Estimates, from a fitted model

# ML-estimated electrical resistivity [μΩ cm]
CrO₂Pb: 31
ErMnSi: 200
Al₃Ge₄Ni₄: 19
OYb₂Zr₄: 75
LuSiZn (space group #186): 55
Pd₄Si₄Sm₃: 90
CCl₂Mo₃: 110
Ba2Re3O9: 100
Cd₂EuRu₂ (space group #164): 68
Ti₀.₇₅W₀.₂₅C: 57
LuNi2B2: 33
As₄Co₄EuRb: 100
Bi₂Mn: 120
Fe₂InNd₄Si₄: 190
Nb₄PRh: 90
Ca3Co29Si4B10 (space group P4/nmm): 75